Machine-learning estimates, not calculations

{"compound": "monoclinic hafnium dioxide", "space_group": "P2₁/c, No. 14", "system": "complex of Y substituting for Hf and Ag substituting for Hf (Y_{Hf}–Ag_{Hf})", "method": "ML-estimated DFT-HSE06", "remark": "shallow levels aren't counted", "E_c − ε(+/0) [eV]": 5.29}
{"compound": "alpha-quartz silicon(IV) oxide", "space_group": "P3₂21, No. 154", "system": "complex of Se substituting for O and C substituting for Si (Se_{O}–C_{Si})", "method": "estimated DFT-HSE06", "remark": "shallow levels aren't counted", "E_c − ε(0/2-) [eV]": 0.64}
{"compound": "gallium monoarsenide", "system": "complex of Li in an interstitial position and the As vacancy (Liᵢ–V_{As})", "method": "estimated DFT-HSE06", "remark": "shallow levels aren't counted", "E_c − ε(2+/0) [eV]": 0.83}
{"compound": "magnesium monoxide", "system": "complex of Cr in an interstitial position and Be substituting for Mg (Crᵢ–Be_{Mg})", "method": "surrogate DFT-HSE06", "remark": "shallow levels aren't counted", "E_c − ε(2+/+) [eV]": 3.33}
{"compound": "aluminium nitride", "system": "complex of vanadium in an interstitial position and an Al-on-N antisite", "method": "surrogate DFT-HSE06", "remark": "shallow levels aren't counted", "E_c − ε(6+/5+) [eV]": 4.68}
{"compound": "2H-molybdenum(IV) sulfide", "space_group": "P6₃/mmc, No. 194", "system": "complex of Re substituting for Mo and C substituting for Mo (Re_{Mo}–C_{Mo})", "method": "ML-DFT-HSE06", "remark": "shallow levels aren't counted", "E_c − ε(0/-) [eV]": 0.74}
{"compound": "zinc monoxide", "system": "complex of Cu substituting for Zn and Cu substituting for Zn (Cu_{Zn}–Cu_{Zn})", "method": "surrogate DFT-HSE06", "remark": "shallow levels aren't counted", "E_c − ε(0/-) [eV]": 0.03}